A fitted model's guesses.

When the monoclinic cesium protactinium silver fluoride Cs3Pa2Ag3F16 (100) surface (P21/c, no. 14) is calculated with ML-r²SCAN, the ionization potential (IP) is 5.24 eV.
When the triclinic rubidium vanadium molybdenum oxide RbV3Mo2O14 (011) surface (P-1, no. 2) is calculated with ML-r²SCAN, the ionization potential (IP) is 7.85 eV.
When the trigonal BeScAsS (10-10) surface (P3m1, no. 156) is calculated with ML-r²SCAN, the ionization potential (IP) is 5.17 eV.
We ran ML-r²SCAN on the tetragonal HfSiO4 (001) surface (I41/a, no. 88) and found that its ionization potential (IP) is 7.85 eV.
When the monoclinic Ni2Si3O8 (40-1) surface (C2/m, no. 12) is calculated with ML-r²SCAN, the ionization potential (IP) is 6.46 eV.
When the tetragonal potassium beryllium nitride KBeN (101) surface (I41/acd, no. 142) is calculated with ML-r²SCAN, the ionization potential (IP) is 1.82 eV.
We ran ML-r²SCAN on the orthorhombic Na2Si2O5 (130) surface (Pbcm, no. 57) and found that its ionization potential (IP) is 5.64 eV.
We ran ML-r2SCAN+rVV10 on the (100) surface of CdCoS2 (Pna21) and found that its ionization potential (IP) is 5.80 eV.
When the orthorhombic Fe2CrNa3Ge6O18 (112) surface (Cmcm, no. 63) is calculated with ML-r2SCAN+U, the ionization potential (IP) is 5.57 eV.
We ran ML-r²SCAN on the rhombohedral AsCuO2 (01-12) surface (R-3m, no. 166) and found that its ionization potential (IP) is 4.75 eV.
When the trigonal Rb13Be2Ga2Si2Ag2P11 (10-11) surface (P31, no. 144) is calculated with ML-r2SCAN+rVV10, the ionization potential (IP) is 2.48 eV.
We ran ML-r²SCAN on the orthorhombic barium germanide Ba2Ge (001) surface (Pnma, no. 62) and found that its ionization potential (IP) is 1.93 eV.
We ran ML-r²SCAN on the monoclinic calcium scandium gallium oxide CaScGaO4 (001) surface (P2/m, no. 10) and found that its ionization potential (IP) is 5.85 eV.
We ran ML-r2SCAN+rVV10 on the monoclinic zinc beryllium selenide Zn2Be3Se5 (001) surface (C2, no. 5) and found that its ionization potential (IP) is 6.13 eV.
When the tetragonal cadmium beryllium selenide CdBeSe2 (110) surface (P-4m2, no. 115) is calculated with ML-r2SCAN+rVV10, the ionization potential (IP) is 6.01 eV.
When the (001) surface of Pb4Bi2Mo2O13 (C2221) is calculated with ML-r²SCAN, the ionization potential (IP) is 5.86 eV.